Values estimated by a neural network for possibly hypothetical materials (not calculations).

Ag alloyed with Pb (T = 400 K) | ML-r2SCAN meta-GGA | free energy of segregation to grain boundaries: -0.34 eV
Al alloyed with Hf (T = 900 K) | ML-r2SCAN meta-GGA | free energy of segregation to grain boundaries: -0.32 eV
Mo alloyed with Ti (T = 450 K) | ML-r2SCAN meta-GGA | free energy of segregation to grain boundaries: -0.13 eV
Pd alloyed with Na (T = 600 K) | ML-r2SCAN meta-GGA | free energy of segregation to grain boundaries: -0.24 eV
Sn in Ag at 400 K | ML-r2SCAN meta-GGA | free energy of segregation to grain boundaries: -0.17 eV
Ir alloyed with Sc (T = 400 K) | ML-r2SCAN meta-GGA | free energy of segregation to grain boundaries: -0.69 eV
W alloyed with Ba (T = 750 K) | ML-r2SCAN meta-GGA | free energy of segregation to grain boundaries: -3.07 eV
As in hcp Co at 750 K | ML-r2SCAN meta-GGA | free energy of segregation to grain boundaries: -0.49 eV
Cu alloyed with Re (T = 450 K) | ML-r2SCAN meta-GGA | free energy of segregation to grain boundaries: -0.27 eV
Pt alloyed with N (T = 750 K) | ML-r2SCAN meta-GGA | free energy of segregation to grain boundaries: -0.34 eV
Mo alloyed with Se (T = 400 K) | ML-r2SCAN meta-GGA | free energy of segregation to grain boundaries: -1.53 eV
Rh alloyed with Hg (T = 900 K) | ML-r2SCAN meta-GGA | free energy of segregation to grain boundaries: -0.68 eV
Cu alloyed with Sb (T = 400 K) | ML-r2SCAN meta-GGA | free energy of segregation to grain boundaries: -0.75 eV
Ti alloyed with Br (T = 900 K) | ML-r2SCAN meta-GGA | free energy of segregation to grain boundaries: -0.53 eV
Ir alloyed with Mo (T = 500 K) | ML-r2SCAN meta-GGA | free energy of segregation to grain boundaries: -0.16 eV
Ni alloyed with B (T = 550 K) | ML-r2SCAN meta-GGA | free energy of segregation to grain boundaries: -1.63 eV